glassy Zr₀.₆₆Nb₀.₁₈Ta₀.₁₆O₂.₁₇
functional: ML-r²SCAN+rVV10
remark: a learned potential made the glass
energy of formation from the elements: -3.40 eV atom⁻¹

melt-quenched amorphous Fe₀.₄₁Ni₀.₃₈Ti₀.₁₃B₀.₀₈
functional: ML-r2SCAN
remark: a learned potential made the glass
energy of formation from the elements: -0.06 eV atom⁻¹

amorphous Al77H19Zr4 at 2.215 g/cm³
functional: ML-r²SCAN+rVV10
remark: a learned potential made the glass
energy of formation from the elements: 0.07 eV atom⁻¹

amorphous Ti41N25Cr34 at 2.186 g/cm³
functional: ML-r²SCAN+rVV10
remark: a learned potential made the glass
energy of formation from the elements: -0.54 eV atom⁻¹

amorphous Hf41Nb37Ge11Zr11 oxide
functional: ML-r²SCAN+rVV10
remark: a learned potential made the glass
energy of formation from the elements: -3.16 eV atom⁻¹

glassy Te₀.₃₅S₀.₂₉Ge₀.₂₁Sn₀.₁₅
functional: ML-r²SCAN+rVV10
remark: a learned potential made the glass
energy of formation from the elements: -0.14 eV atom⁻¹

glassy Ca₀.₆₅In₀.₃₅O₁.₁₈
functional: ML-r²SCAN+rVV10
remark: a learned potential made the glass
energy of formation from the elements: -2.53 eV atom⁻¹

amorphous Ti₁₂Nb₁₁La₁₀.₃O₆₆.₈
functional: ML-r²SCAN+rVV10
remark: a learned potential made the glass
energy of formation from the elements: -3.35 eV atom⁻¹

glassy Si₀.₅₆Li₀.₃₁Ge₀.₁₃O₁.₅₃
functional: ML-r²SCAN+rVV10
remark: a learned potential made the glass
energy of formation from the elements: -2.68 eV atom⁻¹

melt-quenched amorphous Fe₀.₈₇P₀.₀₉Zr₀.₀₄
functional: ML-r2SCAN
remark: a learned potential made the glass
energy of formation from the elements: -0.01 eV atom⁻¹

glassy Hf₀.₄₄Ta₀.₃₃La₀.₂₃O₂.₀₅
functional: ML-r²SCAN+rVV10
remark: a learned potential made the glass
energy of formation from the elements: -3.54 eV atom⁻¹

melt-quenched amorphous W₀.₆₈Ta₀.₃₂
functional: ML-r2SCAN
remark: a learned potential made the glass
energy of formation from the elements: 0.30 eV atom⁻¹

amorphous Zr90Sc10 oxide
functional: ML-r²SCAN+rVV10
remark: a learned potential made the glass
energy of formation from the elements: -3.68 eV atom⁻¹

glassy Si₀.₅₈Ba₀.₂₄B₀.₁₈O₁.₆₇
functional: ML-r²SCAN+rVV10
remark: a learned potential made the glass
energy of formation from the elements: -3.01 eV atom⁻¹

glassy Si₀.₆₄Hf₀.₂₄K₀.₀₆Ti₀.₀₆O₁.₉₁
functional: ML-r²SCAN+rVV10
remark: a learned potential made the glass
energy of formation from the elements: -3.15 eV atom⁻¹

glassy Sr₀.₄₈Si₀.₄₂Ti₀.₁O₁.₅₂
functional: ML-r²SCAN+rVV10
remark: a learned potential made the glass
energy of formation from the elements: -3.24 eV atom⁻¹